intermetallic SrYbCuAu (space group Amm2); ML-DFT-r2SCAN; volume-specific absorption cross-section σ_abs/V of a small sphere in H₂O (700–1350 nm): 6.2 μm²/μm³
intermetallic YRhInGa4 (space group P4/mmm); ML-DFT-r2SCAN; volume-specific absorption cross-section σ_abs/V of a small sphere in H₂O (700–1350 nm): 5.3 μm²/μm³
intermetallic Ca5Co2Hg (space group I4/mcm); ML-DFT-r2SCAN; volume-specific absorption cross-section σ_abs/V of a small sphere in H₂O (700–1350 nm): 6.4 μm²/μm³
La6S3SbSe2 (space group C2/m); ML-r2SCAN+rVV10; volume-specific absorption cross-section σ_abs/V of a small sphere in H₂O (700–1350 nm): 22 μm²/μm³
SrIrZnAl3 (space group Pmma); ML-DFT-r2SCAN; volume-specific absorption cross-section σ_abs/V of a small sphere in H₂O (700–1350 nm): 6.6 μm²/μm³
rhodium palladium silicide (Rh3PdSi2) (space group Pm); ML-DFT-r2SCAN; volume-specific absorption cross-section σ_abs/V of a small sphere in H₂O (700–1350 nm): 5.4 μm²/μm³
Ga4Ge6PdPt2Zn2 (space group Imm2); ML-DFT-r2SCAN; volume-specific absorption cross-section σ_abs/V of a small sphere in H₂O (700–1350 nm): 4.5 μm²/μm³
LiSiMoC2 (space group P-31m); ML-DFT-r2SCAN; volume-specific absorption cross-section σ_abs/V of a small sphere in H₂O (700–1350 nm): 7.7 μm²/μm³
intermetallic BiPd2Pt (space group P4mm); ML-DFT-r2SCAN; volume-specific absorption cross-section σ_abs/V of a small sphere in H₂O (700–1350 nm): 3.7 μm²/μm³
intermetallic CaMgPt4 (space group F-43m); ML-DFT-r2SCAN; volume-specific absorption cross-section σ_abs/V of a small sphere in H₂O (700–1350 nm): 4.8 μm²/μm³
AuNi2Bi4 (space group Cmcm); ML-r2SCAN+rVV10; volume-specific absorption cross-section σ_abs/V of a small sphere in H₂O (700–1350 nm): 4.3 μm²/μm³
Ca2Co2Cu2NiPd2Y2 (space group Pbcm); ML-DFT-r2SCAN; volume-specific absorption cross-section σ_abs/V of a small sphere in H₂O (700–1350 nm): 5.4 μm²/μm³